# Output of a DFT surrogate for known or invented materials (not first-principles results)

ErBi on In2AsP(001) / ML-r²SCAN / areal energy density of the interface -0.31 J/m²
Pd2Ga on AlN(000-1) / ML-r²SCAN / areal energy density of the interface 2.17 J/m²
Cu/β-Ga2O3(-201) stack / ML-r²SCAN / areal energy density of the interface 1.73 J/m²
PtSi/ZnS(110) stack / ML-r²SCAN / areal energy density of the interface 1.13 J/m²